Neural-network predictions (not calculations)

SrTiNiPoPb [P-1] was studied in ML-r2SCAN+rVV10, where its hole effective mass equals 1.1 mₑ.

Within ML-DFT (r2SCAN), the (010) surface plane of yttrium zirconate (Y₂Zr₂O₇) [P1] (from the bulk band edges) is found to have an E_vac − E_VBM of 6.5 eV.

Hf₂N₃Nd [P3̄m1] was studied in ML-DFT (r2SCAN), where its formation energy per atom equals -1.9 eV atom⁻¹.

Ni(001) on ZnF2(110) (rutile structure) was studied in ML-r2SCAN+rVV10 (remark: this method failed a lab check), where its work of separation (WoS) equals 1.0 J m⁻².

Sb at the S position in ruthenium disulphide (RuS₂) [Pa3̄] was studied in ML-r2SCAN with HSE06 band edges (remark: further charges may be stable), where its (0/-1) thermodynamic transition level above the valence band edge equals 0.5 eV.

Dy vacancy hopping in dysprosia (Dy₂O₃) [Ia3̄] (ion charge: 3, path: the easiest) was studied in ML-HSE06 on a learned potential's paths, where its migration barrier equals 2.5 eV.

Within ML-r2SCAN+rVV10, Na2GeTe2S [Cmc21] is found to have a hole effective mass of 1.0 mₑ.

Within ML-DFT (r2SCAN), MnMoSc [Imma] is found to have an ωp of 2.9 eV.

Within ML-r2SCAN+rVV10 with HSE06 band edges, rhombohedral Ni₃S₂ (101̄1)/tetragonal CuAlS₂ (101) (remark: this method failed a lab check) is found to have a ΦBn of 2.0 eV.

Ti4B2CO [P-3m1] was studied in ML-DFT (r2SCAN), where its shear modulus equals 144 GPa.

Cu₂IrS₄Tc [P1] was studied in ML-r2SCAN+rVV10, where its formation energy per atom equals -0.4 eV atom⁻¹.

Within ML-DFT (r2SCAN), Li2GaAlHf2O8 [Cmc21] is found to have a predicted E_gap of 4.7 eV.